AlAs1−xSbx (x = 0.125)–Al0.25Ga0.75As0.625Sb0.375 heterointerface on GaSb(110) by ML-HSE06+SOC (remark: this method failed a lab check) -> valence band offset (AlAs0.875Sb0.125 relative to Al0.25Ga0.75As0.625Sb0.375) -0.45 eV
AlSb/In0.5625Al0.4375As on InP(110) by ML-HSE06+SOC (remark: this method failed a lab check) -> valence band offset (AlSb relative to In0.5625Al0.4375As) 0.74 eV